# Estimates from a network trained on simulations for possibly hypothetical materials (not calculations)

ML-DFT-r2SCAN gives Sc4Ge3 [I-43d] a Ranganathan–Ostoja-Starzewski anisotropy index of 0.154.
ML-DFT-r2SCAN gives Ir7Pd5N8 [P-1] a Ranganathan–Ostoja-Starzewski anisotropy index of 0.98.
ML-DFT-r2SCAN gives Ta2WMn [Pmma] a Ranganathan–Ostoja-Starzewski anisotropy index of 0.236.
ML-DFT-r2SCAN gives Ag2Mo4AlGa3 [P-4m2] a Ranganathan–Ostoja-Starzewski anisotropy index of 0.93.